Surrogate-model predictions

## Cmcm Zr3AlN(010) on Pnma Cr3C(010)
surrogate r2SCAN+rVV10 results
separation work: 4.99 J m-2

## TiGa3(101) (I4/mmm) on a RbBr(100) (Fm-3m) substrate
surrogate r2SCAN+rVV10 results
remark: this method failed a lab check: work of separation
separation work: 0.37 J m-2

## Cr(110) on top of calcite-type CaCO3(10−14)
surrogate r2SCAN+rVV10 results
remark: this method failed a lab check: a work of adhesion's change between two substrates
ideal work of separation (W_sep): 1.06 J m-2

## Ba(110) on top of Ca-ended orthorhombic perovskite-type CaTiO3(010)
surrogate r2SCAN+rVV10 results
remark: this method failed a lab check: a work of adhesion's change between two substrates
ideal work of separation (W_sep): 0.53 J m-2

## P42/nmc ZrO2(001) on Ima2 Ca2Al2O5(110)
surrogate r2SCAN+rVV10 results
separation work: 1.51 J m-2

## Cu(001) on top of orthorhombic perovskite-type LaScO3(001)
surrogate r2SCAN+rVV10 results
remark: this method failed a lab check: a work of adhesion's change between two substrates
ideal work of separation (W_sep): 1.25 J m-2

## GaP(100) (F-43m) on a Bi2SiO5(110) (Cmc21) substrate
surrogate r2SCAN+rVV10 results
separation work: 1.39 J m-2

## P4/mmm PdHg(110) on Pbam Ru5Si3(010)
surrogate r2SCAN+rVV10 results
separation work: 2.68 J m-2

## I4/mcm Hf2Ge(101) on Cmcm InVO4(010)
surrogate r2SCAN+rVV10 results
remark: this method failed a lab check: work of separation
separation work: 2.23 J m-2

## IrO2(110) (P42/mnm) on a Mo(110) (Im-3m) substrate
surrogate r2SCAN+rVV10 results
separation work: 4.4 J m-2

## P4/mmm TaRu(111) on P6/mmm TaB2(10-11)
surrogate r2SCAN+rVV10 results
separation work: 4.03 J m-2

## TiAl(110) (P4/mmm) on an IrO2(101) (P42/mnm) substrate
surrogate r2SCAN+rVV10 results
separation work: 5.19 J m-2